ML-r2SCAN meta-GGA predicts that Na$_{2}$Al$_{2}$NiPdRh$_{2}$ (space group P$\bar{3}$m1, no. 164) has a ħω_p of 4.20 eV.